Surrogate-model predictions

With ML-predicted r2SCAN+rVV10, we obtain for a hexagonal Pr(0001)/tetragonal Ti<sub>4</sub>O<sub>5</sub>(101) junction a work of separation per unit area of 2.94 J/m².
Calculations on a hexagonal Sr(10-11)/tetragonal ZrH<sub>2</sub>(112) junction with ML-predicted r2SCAN+rVV10 yield a work of separation per unit area of 1.39 J/m².
Calculations on an orthorhombic TiSi(001)/cubic MgAg(110) junction with ML-predicted r2SCAN+rVV10 yield a work of separation per unit area of 1.9 J/m².
Calculations on Pm-3m LaZn(110) on Im-3m K(110) with ML-predicted r2SCAN+rVV10 yield a work of separation per unit area of 0.54 J/m².
With ML-predicted r2SCAN+rVV10, we obtain for a tetragonal ThOTe(001)/cubic RbCaF<sub>3</sub>(100) junction a work of separation per unit area of 0.26 J/m².
With ML-predicted r2SCAN+rVV10, we obtain for Pm-3m KZnF3(100) on Pa-3 RuSe2(100) a work of separation per unit area of 0.77 J/m².
Calculations on a rhombohedral YOF(0001)/orthorhombic RuSb<sub>2</sub>(010) junction with ML-predicted r2SCAN+rVV10 yield a work of separation per unit area of 0.28 J/m².
With ML-predicted r2SCAN+rVV10, we obtain for a monoclinic CuAl(001)/fcc Ag(111) junction a work of separation per unit area of 2.22 J/m².
Calculations on a WC-type ZrTe(10-11)/β′-TaRu(101) junction with ML-predicted r2SCAN+rVV10 yield a work of separation per unit area of 2.96 J/m².
With ML-predicted r2SCAN+rVV10, we obtain for a tetragonal SmSF(001)/tetragonal Sr<sub>2</sub>ZnN<sub>2</sub>(001) junction a work of separation per unit area of 1.03 J/m².
With ML-predicted r2SCAN+rVV10, we obtain for a fcc Th(100)/pyrochlore Gd<sub>2</sub>Ti<sub>2</sub>O<sub>7</sub>(100) junction (remark: this method failed a lab check: work of separation) a work of separation per unit area of 2.09 J/m².
Calculations on F-43m BN(110) on Cmc21 Ge2ON2(010) with ML-predicted r2SCAN+rVV10 yield a work of separation per unit area of 1.29 J/m².
With ML-predicted r2SCAN+rVV10, we obtain for Fm-3m ThP(100) on R-3m Ge4As2Te7(0001) (remark: this method failed a lab check: work of separation) a work of separation per unit area of 0.9 J/m².
Calculations on the AgMg(110)/V-ended SrVO<sub>3</sub>(001) (cubic perovskite type) interface with ML-predicted r2SCAN+rVV10 (remark: this method has passed no lab check, and failed one on pairs that react) yield an interface separation energy of 1.34 J/m².
With ML-predicted r2SCAN+rVV10, we obtain for a cubic NbO(110)/hexagonal SrP(10-10) junction (remark: this method failed a lab check: work of separation) a work of separation per unit area of 1.6 J/m².
With ML-predicted r2SCAN+rVV10, we obtain for a tetragonal Nb<sub>5</sub>Te<sub>4</sub>(110)/CdSb-type ZnAs(010) junction (remark: this method failed a lab check: work of separation) a work of separation per unit area of 0.73 J/m².
With ML-predicted r2SCAN+rVV10, we obtain for a cubic LuS(100)/orthorhombic CoAsS(010) junction (remark: this method failed a lab check: work of separation) a work of separation per unit area of 2.05 J/m².
Calculations on a cubic SnTe(100)/orthorhombic ThSe<sub>2</sub>(001) junction with ML-predicted r2SCAN+rVV10 yield a work of separation per unit area of 0.65 J/m².
With ML-predicted r2SCAN+rVV10, we obtain for a monoclinic Al<sub>2</sub>O<sub>3</sub>(100)/cubic ScF<sub>3</sub>(100) junction a work of separation per unit area of 0.54 J/m².
Calculations on an orthorhombic Nb<sub>3</sub>B<sub>4</sub>(001)/tetragonal Sr<sub>2</sub>Nb<sub>5</sub>O<sub>9</sub>(001) junction with ML-predicted r2SCAN+rVV10 yield a work of separation per unit area of 2.2 J/m².
With ML-predicted r2SCAN+rVV10, we obtain for Pm-3m YZn(100) on Amm2 BaTiO3(100) (remark: this method failed a lab check: work of separation) a work of separation per unit area of 2.52 J/m².
Calculations on Cmcm HfSi2(021) on Pm-3m HoHg(110) with ML-predicted r2SCAN+rVV10 yield a work of separation per unit area of 2.39 J/m².
Calculations on a cubic SrPd<sub>2</sub>(100)/CsCl-type NdCd(100) junction with ML-predicted r2SCAN+rVV10 yield a work of separation per unit area of 3.12 J/m².
Calculations on an orthorhombic FeAl<sub>3</sub>Si<sub>2</sub>(001)/orthorhombic Sb<sub>2</sub>Se<sub>3</sub>(100) junction with ML-predicted r2SCAN+rVV10 (remark: this method failed a lab check: work of separation) yield a work of separation per unit area of 1.5 J/m².
Calculations on a hexagonal YGa<sub>2</sub>(0001)/orthorhombic V<sub>3</sub>B<sub>4</sub>(001) junction with ML-predicted r2SCAN+rVV10 yield a work of separation per unit area of 3.27 J/m².
With ML-predicted r2SCAN+rVV10, we obtain for a hexagonal Y<sub>5</sub>Ge<sub>3</sub>(10-10)/hexagonal TaS<sub>2</sub>(0001) junction a work of separation per unit area of 2.7 J/m².
Calculations on Cd(0001) on C(110) (diamond structure) with ML-predicted r2SCAN+rVV10 (remark: this method failed its lab check) yield an interface separation energy of 1.56 J/m².
With ML-predicted r2SCAN+rVV10, we obtain for the K(110)/WSi-ended W<sub>5</sub>Si<sub>3</sub>(110) (W5Si3 type) interface (remark: this method has passed no lab check, and failed one on pairs that react) an interface separation energy of 1.08 J/m².
Calculations on a cubic Ba<sub>3</sub>SnO(110)/orthorhombic YAlO<sub>3</sub>(001) junction with ML-predicted r2SCAN+rVV10 (remark: this method failed a lab check: work of separation) yield a work of separation per unit area of 0.71 J/m².
Calculations on the Ba(110)/ZrO<sub>2</sub>(111) (baddeleyite structure) interface with ML-predicted r2SCAN+rVV10 (remark: this method failed a lab check: a work of adhesion's change between two substrates) yield an interface separation energy of 0.96 J/m².
Calculations on an orthorhombic TiSi(001)/hexagonal MoS<sub>2</sub>(0001) junction with ML-predicted r2SCAN+rVV10 (remark: this method failed a lab check: work of separation) yield a work of separation per unit area of 0.68 J/m².
Calculations on an antiperovskite K<sub>3</sub>AuO(110)/orthorhombic RuSb<sub>2</sub>(110) junction with ML-predicted r2SCAN+rVV10 yield a work of separation per unit area of 0.86 J/m².